Machine-learning estimates, not calculations

PrHg(110) covered by ScRh3(100) by estimated r²SCAN+rVV10 -> ideal work of separation 3.69 J/m²
Sb(0001)/Ga-terminated Ti2GaC(0001) interface by estimated r²SCAN+rVV10 (remark: this method has passed no lab check, and failed one on pairs that react) -> ideal work of separation 0.77 J/m²
BaNiO3(11-20) covered by MgCu2(100) by estimated r²SCAN+rVV10 (remark: this method failed a lab check: work of separation) -> ideal work of separation 2.44 J/m²
Pnma CaSnO3(100) on Pnma LaGaO3(001) by estimated r²SCAN+rVV10 -> ideal work of separation 3.1 J/m²
FeP2(101) covered by Cu3TaSe4(100) by estimated r²SCAN+rVV10 -> ideal work of separation 1.1 J/m²
CuGaSe2(110) covered by CuS2(110) by estimated r²SCAN+rVV10 (remark: this method failed a lab check: work of separation) -> ideal work of separation 0.73 J/m²
Zn(0001)/Ti2N(111) interface by estimated r²SCAN+rVV10 (remark: this method has passed no lab check, and failed one on pairs that react) -> ideal work of separation 2.02 J/m²
CuAu(101) covered by LaTe(100) by estimated r²SCAN+rVV10 -> ideal work of separation 1.82 J/m²